Calculated results with some random noise added

* monoclinic HfO2, substitutional Nb on the Hf sublattice next to an O_i interstitial: approximate HSE06 binding energy (positive if they attract) (Nb_Hf(+1) + O_i(+1) → Nb_Hf–O_i(+2)) -0.25 eV